Output of a DFT surrogate for known or invented materials (not first-principles results)

Q: What does ML-DFT (r2SCAN) give for yttrium aluminum garnet (Ia3̄d, cubic)?
A: The predicted energy band gap is 5.17 eV.

Q: What does ML-DFT (r2SCAN) give for amorphous SiO₂/HfO₂ with a mixed-oxide dipole layer (50% La, 50% Tc) (remark: a learned potential made the glass; this method failed a lab check; the HfO2 is largely crystalline)?
A: The ΔVt is -0.470 V.

Task: estimate the ML-r2SCAN+rVV10 result for Bi2 Na1 Sn4 (R3̄m, rhombohedral).
Answer: predicted energy band gap 0.00 eV

Q: What does ML-DFT (r2SCAN) give for the (311) surface of Mg2RhH6 (Fm-3m)?
A: The surface energy σ is 0.51 J/m2.

Task: estimate the ML model of a dielectric-dependent hybrid + SOC result for β-Al₀.₅In₀.₅GaO₃/β-AlIn₀.₅Ga₀.₅O₃, strained to β-AlGaO₃ (001) (remark: this method failed a lab check).
Answer: valence-band offset (β-Al₀.₅In₀.₅GaO₃ minus β-AlIn₀.₅Ga₀.₅O₃) 0.20 eV

Q: What does ML-DFT (r2SCAN) give for a neutral missing gold atom in Au2 Ge1 (P3̄, trigonal) (Au-rich regime)?
A: The defect formation energy is 0.30 eV.

Q: What does an ML model of a dielectric-dependent hybrid + SOC give for PbSnO3/LaScO3 on SrSnO3(001) (remark: this method failed a lab check)?
A: The valence-band offset (PbSnO₃ minus LaScO₃) is 0.59 eV.

Task: estimate the ML-DFT (r2SCAN) result for Na4Sn3Ge9S14 (R3) (remark: without LO-TO splitting).
Answer: highest optical phonon frequency at Γ 357 cm⁻¹

Task: estimate the ML-DFT (r2SCAN) result for Ba4Sr6Te5N6 (I4/mcm).
Answer: predicted energy band gap 1.01 eV

Q: What does ML-hybrid DFT (HSE06) give for O7 Ti1 V2 (P2₁/c, monoclinic)?
A: The predicted energy band gap is 3.58 eV.

Task: estimate the ML-DFT (r2SCAN) result for the ordered Al₀.₅In₀.₅Ir(2 1 0) surface (F4̄3m, cubic).
Answer: electron work function 4.56 eV

Q: What does ML-DFT (r2SCAN) give for HfNi₂Si₂ on top of Ga₂AsSb(110)?
A: The specific interfacial energy is 1.13 J/m2.

Q: What does ML-r2SCAN+rVV10 give for Na1 Sb1 Se4 Zn1 (I4̄, tetragonal)?
A: The predicted energy band gap is 1.67 eV.

Q: What does ML-r2SCAN+rVV10 give for Al(001) bonded to Ti-ended Ti₂SC(0001) (211 MAX type) (remark: this method failed a lab check)?
A: The W_sep is 3.85 J/m2.

Q: What does ML-hybrid DFT (HSE06) give for Cd1 Mn1 O2 Sb2 Y2 (P4/nmm, tetragonal)?
A: The predicted energy band gap is 0.89 eV.

Q: What does ML-hybrid DFT (HSE06) give for Na3Cd2SbO6 (C2/c)?
A: The electronic part of the relative permittivity (εel) is 3.40.

Q: What does an ML model of the study of a defect (r2SCAN, against HSE06's band edges) give for interstitial nickel in N2 O1 Zr2 (C2/m, monoclinic) (remark: further charges may be stable)?
A: The E_form (mid-gap Fermi level, growth conditions favoring the defect) is 1.46 eV.

Q: What does ML-r2SCAN+D3 give for amorphous Ga57Se36Te7 (remark: a learned potential made the glass)?
A: The ΔEf is -0.48 eV/atom.

Task: estimate the ML-r2SCAN+rVV10 with HSE06 band edges result for Pt(001) on SnO(001) (litharge structure).
Answer: n-type SBH 0.04 eV

Task: estimate the ML-DFT (r2SCAN) result for a ReCr gate electrode on amorphous SiO₂ (remark: a learned potential made the glass).
Answer: work of separation with slabs frozen at the interface geometry 1.74 J/m2

Task: estimate the ML-DFT (r2SCAN) result for Fe12 Na1 Sb6 (P3̄1m, trigonal).
Answer: K0 70 GPa

Q: What does ML-DFT (r2SCAN) give for the Al3 Be2 Ca2 Li3 S10(1 0 1) surface (P2₁2₁2₁, orthorhombic)?
A: The surface energy σ is 0.62 J/m2.

Task: estimate the ML-DFT (r2SCAN) result for the Ca2 Fe2 Pd1(1 1 2) surface (Immm, orthorhombic).
Answer: surface energy σ 0.92 J/m2

Q: What does ML-r2SCAN+rVV10 give for monolayer ZrSe₃ supported on RuO₂(110)?
A: The unrelaxed interfacial cleavage energy is 0.57 J/m2.